Estimated by a model fitted to DFT

With ML-HSE06 hybrid DFT, we obtain for Na_Si-O_i in beta-Si3N4 (remark: shallow levels aren't counted) a (2−/3−) defect level below the bottom of the conduction band of 3.06 eV.
Calculations on P_Ga-Sc_Ga in GaN with ML-HSE06 hybrid DFT (remark: shallow levels aren't counted) yield a (2+/0) defect level below the bottom of the conduction band of 0.3 eV.
Calculations on W on In's site next to Y on In's site in InGaZnO4 (space group P2/m) (an ordered alloy) with ML-estimated HSE06 hybrid DFT (remark: shallow levels aren't counted) yield a (2+/1+) defect level below the bottom of the conduction band of 0.36 eV.
Calculations on Nb on Sc's site next to Te on O's site in cubic Sc2O3 (space group Ia-3) with ML-predicted HSE06 hybrid DFT (remark: shallow levels aren't counted) yield a (1+/0) defect level below the bottom of the conduction band of 1.58 eV.
With surrogate HSE06 hybrid DFT, we obtain for Na_Al-Sn_Al in corundum (Al2O3) (remark: shallow levels aren't counted) a (1+/0) defect level below the bottom of the conduction band of 7.24 eV.
Calculations on Cu_Hf-V_Hf in monoclinic HfO2 with ML-predicted HSE06 hybrid DFT (remark: shallow levels aren't counted) yield a (4−/5−) defect level below the bottom of the conduction band of 3.21 eV.
Calculations on Al on Sn's site next to Ca on Sn's site in rutile SnO2 (space group P42/mnm) with surrogate HSE06 hybrid DFT (remark: shallow levels aren't counted) yield a (0/1−) defect level below the bottom of the conduction band of 1.81 eV.
With ML-predicted HSE06 hybrid DFT, we obtain for P_B-P_B in BN (space group F-43m) (remark: shallow levels aren't counted) a (4+/2+) defect level below the bottom of the conduction band of 3.21 eV.